## film of Al$_3$Au on a-ZrO$_2$
ML-r2SCAN meta-GGA results
remark: a learned potential made the glass; this method failed a lab check
effective gate work function φ$_m$,eff: 3.62 eV

## CaHf$_4$Cd$_3$O$_{12}$ (space group Cmcm, #63)
ML-HSE06 hybrid DFT results
optical permittivity ε$_{opt}$: 4.20

## FrSnCl$_3$(011) surface (space group P2$_1$/c, #14), from the bulk band edges
ML-r²SCAN+rVV10 results
valence band maximum below the vacuum level: 5.77 eV

## CoAl(110)/Sc$_2$O$_3$(110) stack
ML-r²SCAN+rVV10 with HSE06 band edges results
electron barrier height: 2.08 eV

## tetragonal Y$_2$Ge$_2$O$_7$
ML-r2SCAN meta-GGA results
remark: without LO-TO splitting
highest phonon wavenumber at q = 0 (without LO–TO splitting): 882 cm⁻¹

## Td-MoTe$_2$–monolayer Sb$_2$Te$_3$ interface
ML-r²SCAN+rVV10 with HSE06 band edges results
remark: this method failed a lab check
electron barrier height: 0.32 eV

## Mg$_2$Sc$_3$Si(01$\bar{1}$2) surface (space group P$\bar{3}$m1, #164)
ML-r2SCAN meta-GGA results
vacuum work function: 3.57 eV

## Ag(100)/PtO$_2$(110) Schottky contact
ML-r²SCAN+rVV10 with HSE06 band edges results
remark: this method failed a lab check
electron barrier height: 1.04 eV